README: all listed values are machine-learned estimates of what the stated method would give and should not be cited as calculations or measurements. Some random noise has been added.

In this work, the interfacial work of separation for Pt (111) deposited over 7.1 F atoms per square nanometre on Ti-terminated 211 MAX-type Ti2AlC (0001) (remark: this method has passed no lab check, and failed one on pairs that react) at the ML-r²SCAN+rVV10 level is 1.72 J/m².
When an overlayer of Ti (0001) on fluorite-type CaF2 (111) with F at 3.4 atoms per nm² at the buried interface (remark: not checked against measurements) is treated with ML-r2SCAN, the relaxed work of separation is 0.6 J/m².
We report the ML-r²SCAN+rVV10 relaxed work of separation for Co (0001) bonded to Ga2O3 (100) (β-gallia type) with N at an areal density of 7.6 nm^-2 in between (remark: this method failed a lab check: a work of adhesion's change between two substrates) as 0.28 J/m².
Question: For Ta (110) on rock salt-type MgO (110) with H at a coverage of 0.82 ML between them (remark: not checked against measurements), what is the work of separation (relaxed, with the impurity staying on whichever surface gives the lower energy) in ML-r2SCAN? Answer: 1.32 J/m².
For the segregation energy (final minus initial energy as the dopant leaves the semiconductor interior for the best interface site) of substitutional Sn on the Si site where SixGe1−xO2 (x = 0.7) meets Si (100) (remark: an idealized interface; a learned potential made the glass), ML-r2SCAN yields -0.2 eV.
